Estimated by a model fitted to DFT

Q: What does ML-HSE06 give for the Na_Ga-Ga_i complex in β-Ga2O3?
A: The energy gain upon Na_Ga(0) + Ga_i(+3) → Na_Ga–Ga_i(+3) is 1.72 eV.